ML estimates for real and hypothetical materials (not calculations).

Compound; Functional; Remark; Separation work [J m-2]
Cu3Au(111) on top of scheelite-structured BaWO4(001); ML-r²SCAN+rVV10; this method failed a lab check; 0.5
Co(0001) on LiTaO3(11−20) (lithium niobate structure); ML-r²SCAN+rVV10; this method failed a lab check; 1.5
Be(0001) on top of Ti-ended 211 MAX-structured Ti2SnC(0001); ML-r²SCAN+rVV10; this method failed a lab check; 4.4
Bi(0001) on top of SiO2(001) (α-cristobalite type); ML-r²SCAN+rVV10; this method failed a lab check; 0.8
Pd(001) on top of Ta-ended TaN(10−11) (tungsten carbide type); ML-r²SCAN+rVV10; this method failed a lab check; 5.1
Cu3Au(111) on top of Ga2O3(01−12) (corundum type); ML-r²SCAN+rVV10; this method failed a lab check; 1.3
Ta(110) on top of Ti-ended 312 MAX-structured Ti3SiC2(0001); ML-r²SCAN+rVV10; this method failed a lab check; 4.8
Bi(0001) on top of ζ-Fe2N-structured Mo2C(101); ML-r²SCAN+rVV10; this method failed a lab check; 1.7